orthorhombic ZnSiN2(010) on a cubic CaS(100) substrate
functional: ML-r2SCAN+rVV10
remark: this method failed a lab check
W_sep: 0.99 J m-2

P-4m2 AlInAs2(112) [zincblende (110)] on I-4 Ni3P(110)
functional: ML-r2SCAN+rVV10
remark: this method failed a lab check
W_sep: 1.49 J m-2

cubic ZnS(110) on a hexagonal CdS(0001)A substrate
functional: ML-r2SCAN+rVV10
remark: this method failed a lab check
W_sep: 0.51 J m-2

cubic CaO(100) on a trigonal CaMg2As2(0001) substrate
functional: ML-r2SCAN+rVV10
remark: this method failed a lab check
W_sep: 0.84 J m-2

I4/mcm KN3(100) on I4/mmm SnF4(001)
functional: ML-r2SCAN+rVV10
remark: this method failed a lab check
W_sep: 0.31 J m-2

tetragonal NbP(001) on a γ-Sr2GeSe4(100) substrate
functional: ML-r2SCAN+rVV10
remark: this method failed a lab check
W_sep: 2.07 J m-2

P4/nmm ThOS(001) on Pmmn TaNi3(010)
functional: ML-r2SCAN+rVV10
remark: this method failed a lab check
W_sep: 2.50 J m-2

body-centered cubic Na(110) on a rhombohedral CaPtF6(01-12) substrate
functional: ML-r2SCAN+rVV10
remark: this method failed a lab check
W_sep: 3.14 J m-2